Learned estimates of DFT results for possibly hypothetical materials.

AgScHf2S6 (space group P-31m), at 300 K by ML-r²SCAN+rVV10 => tunnelling contribution as a percentage of thermal conductivity 14.0
Pr$_{6}$YGa (space group P4/mmm) by ML-r²SCAN => D(E$_{F}$) 1.13 per eV per atom
BaCeFe3Cu15O15 (space group R-3c) by ML-r²SCAN+U => maximum phonon frequency 721 cm⁻¹
orthorhombic indium zirconium tantalum nitride (InZrTaN4) (space group #24) by ML-r²SCAN => D$_{calc}$ 8.10 g/cm3